Estimates for ideal, clean interfaces

Crystal	Method	Remark	Work of separation [J/m²]
hexagonal Ru$_7$B$_3$(10$\bar{1}$0) grown on orthorhombic NiSi(001)	ML-predicted r2SCAN+rVV10	-	4.2
hexagonal Ti$_3$SiC$_2$(0001) grown on orthorhombic Ag$_2$SeO$_4$(001)	ML-predicted r2SCAN+rVV10	this method failed a lab check: work of separation	6
Fm-3m TiC(100) on Fm-3m PbTe(100)	ML-predicted r2SCAN+rVV10	this method failed a lab check: work of separation	0.7
tetragonal MoO$_2$(100) grown on cubic Mo$_3$Si(100)	ML-predicted r2SCAN+rVV10	-	3.1